Estimates for ideal, clean interfaces

Formula & Theory & Remark & Work of separation [J/m²] \\
\hline
P6̄m2 WC(101̄0) on a Fm3̄m InTe(110) substrate & ML-estimated r2SCAN+rVV10 & - & 1.18 \\
Pm3̄m PdCu₃(100) on a F4̄3m BN(100) substrate & ML-estimated r2SCAN+rVV10 & this method failed a lab check: work of separation & 2.55 \\
Fd3̄m La₂Zr₂O₇(110) on a Cc Cu₂SiSe₃(010) substrate & ML-estimated r2SCAN+rVV10 & - & 0.86 \\
P4/mbm V3B2(201) on P63/mmc CaIn2P2(10-10) & ML-estimated r2SCAN+rVV10 & this method failed a lab check: work of separation & 1.75 \\
Pm-3m SrHg(110) on Fm-3m TaC(100) & ML-estimated r2SCAN+rVV10 & - & 1.39 \\
Im3̄m Nb(110) on a P6₃mc Ru₇B₃(112̄0) substrate & ML-estimated r2SCAN+rVV10 & - & 5.95 \\
Fm3̄m Th(100) on a Cmcm HfSi₂(001) substrate & ML-estimated r2SCAN+rVV10 & - & 2.75 \\
Pnma Sr₂Ge(100) on a R3̄ NiTiO₃(101̄1) substrate & ML-estimated r2SCAN+rVV10 & - & 1.93 \\
Pm3̄m PdCu₃(110) on an I4/mmm WSi₂(001) substrate & ML-estimated r2SCAN+rVV10 & - & 3.78 \\
Pm-3m LiTl(110) on Pnma PtSi(101) & ML-estimated r2SCAN+rVV10 & - & 2.03 \\
I4₁md TaAs(001) on an I4̄2d CaGeN₂(001) substrate & ML-estimated r2SCAN+rVV10 & this method failed a lab check: work of separation & 3.25 \\
Pm-3m HoRh(100) on I-42d SiO2(100) & ML-estimated r2SCAN+rVV10 & this method failed a lab check: work of separation & 2.91 \\
Pm3̄m Ni₃Si(110) on a P2₁/m NbSe₃(001) substrate & ML-estimated r2SCAN+rVV10 & - & 2.44 \\
P6̄m2 WN(101̄0) on a Pnma PtGe(001) substrate & ML-estimated r2SCAN+rVV10 & - & 1.17 \\
Pm3̄m NbRh₃(100) on a P6₃/mmc Be(0001) substrate & ML-estimated r2SCAN+rVV10 & - & 4.83 \\
interface between Li(110) and α-cristobalite-type SiO₂(101) & ML-estimated r2SCAN+rVV10 & this method failed a lab check: a work of adhesion's change between two substrates & 0.42 \\